Rough figures, taken from calculations and perturbed at random

Task: estimate the approximate HSE06 result for the nearest-neighbour configuration of an interstitial H atom and a single C atom replacing O in baddeleyite (ZrO2).
Answer: CBM-referenced depth of ε(-1/-3) 0.34 eV

Q: What does approximate HSE06 give for Al on Hf's site next to Zr on Hf's site in polar orthorhombic HfO2 (remark: the host may rearrange around Al_Hf–Zr_Hf(+2))?
A: The transition level below conduction band (+2/+1) is 5.49 eV.